Estimated by a model fitted to DFT

Crystal  Symmetry  System  Functional  Migration barrier [eV]
wurtzite gallium(III) nitride  P63mc, no. 186  Re_i diffusion, q=+4  ML-estimated hybrid DFT (HSE06)  1.9
diamond-cubic elemental silicon  Fd-3m, no. 227  migration of the Lu_Si–Vac_Si pair, q=-2  estimated DFT (r2SCAN)  2.39
3C-carborundum  F-43m, no. 216  Cu_i diffusion, q=0  surrogate DFT (r2SCAN)  1.39
bixbyite indium sesquioxide  Ia-3, no. 206  C_i diffusion, q=+4  surrogate DFT (r2SCAN)  1.77
ordered crystalline indium gallium zinc oxide  P2/m, no. 10  I_i diffusion, q=-1  ML-predicted DFT (r2SCAN)  0.91
wurtzite beryllia  P63mc, no. 186  In_i diffusion, q=+3  ML-DFT (r2SCAN)  1.81
rhombohedral yttrium oxide fluoride  R-3m, no. 166  Au_i diffusion, q=+2  ML-estimated hybrid DFT (HSE06)  1.69
zinc-blende boron nitride  -  vacancy-mediated Cu diffusion on the B sublattice, q = -5  surrogate hybrid DFT (HSE06)  2.88
bixbyite scandium(III) oxide  Ia-3, no. 206  N_i diffusion, q=+1  ML-estimated hybrid DFT (HSE06)  1.7
β-trisilicon tetranitride  P63/m, no. 176  Ag_i diffusion, q=+2  ML-predicted DFT (r2SCAN)  0.2
SnO2  P42/mnm  As migration by the interstitial mechanism, rutile, charge +1  ML-hybrid DFT (HSE06)  0.74
tetragonal zirconium oxide  P42/nmc, no. 137  Re_i diffusion, q=+3  ML-hybrid DFT (HSE06)  2.11
rhombohedral lanthanum aluminum oxide  R-3c, no. 167  Pt_i diffusion, q=+2  estimated DFT (r2SCAN)  2.41
La2O3  P-3m1  Cl migration by the vacancy mechanism, hexagonal, on O's site, paired with a vacancy of O, charge +3  estimated hybrid DFT (HSE06)  1.33
rock salt magnesia  Fm-3m, no. 225  C_i diffusion, q=-2  estimated hybrid DFT (HSE06)  2.28
zinc blende boron monoarsenide  F-43m, no. 216  Ge_i diffusion, q=+4  ML-estimated hybrid DFT (HSE06)  2.81
fcc platinum  Fm-3m, no. 225  He_i diffusion  ML-DFT (r2SCAN)  0.66
tetragonal stannous oxide  P4/nmm, no. 129  Mn_i diffusion, q=0  surrogate DFT (r2SCAN)  0.72
zinc blende ZnSe  F-43m, no. 216  migration of the Y_Zn–Vac_Zn pair, q=-1  estimated hybrid DFT (HSE06)  1.7
NiSi  Pnma  Ge migration by the vacancy mechanism, orthorhombic, on Ni's site, paired with a vacancy of Ni  surrogate DFT (r2SCAN)  2.37
C54 titanium disilicide  Fddd, no. 70  migration of the Zn_Si–Vac_Si pair  estimated DFT (r2SCAN)  1.01
polar orthorhombic hafnium dioxide  Pca21, no. 29  Ru_i diffusion, q=+1  surrogate hybrid DFT (HSE06)  2.58
fluorite-type calcium difluoride  Fm-3m, no. 225  Pt_i diffusion, q=0  estimated DFT (r2SCAN)  0.97
Si2N2O  Cmc21  C migration by the vacancy mechanism, orthorhombic, on N's site, paired with a vacancy of N, charge -2  ML-estimated hybrid DFT (HSE06)  4.63
rutile germanium oxide  P42/mnm, no. 136  C_i diffusion, q=+4  ML-predicted hybrid DFT (HSE06)  1.33
β-gallia  C2/m, no. 12  Fe_i diffusion, q=+4  surrogate DFT (r2SCAN)  0.97
AlAs  F-43m  Nb migration by the vacancy mechanism, zinc-blende, on Al's site, paired with a vacancy of Al, charge -1  ML-estimated hybrid DFT (HSE06)  2.03
diamond-cubic germanium  Fd-3m, no. 227  migration of the Ag_Ge–Vac_Ge pair, q=+1  estimated DFT (r2SCAN)  0.98
GaAs  F-43m  Te migration by the interstitial mechanism, zinc-blende, charge +1  ML-estimated DFT (r2SCAN)  1.02
ZrSiO4  I41/amd  C migration by the vacancy mechanism, zircon-type, on O's site, paired with a vacancy of O, charge -2  ML-predicted DFT (r2SCAN)  3.85
orthorhombic yttrium trifluoride  Pnma, no. 62  Au_i diffusion, q=+3  ML-DFT (r2SCAN)  1.94
zinc blende gallium(III) antimonide  F-43m, no. 216  Pd_i diffusion, q=+2  surrogate hybrid DFT (HSE06)  0.57